Surrogate-model predictions

| compound | system | functional | binding energy (positive if they attract) (Te_O(+2) + Zr_Hf(0) → Te_O–Zr_Hf(+2)) [eV] |
|---|---|---|---|
| ferroelectric orthorhombic HfO2 | Zr-Te pair (Zr_Hf–Te_O) | ML-estimated HSE06 | 0.17 |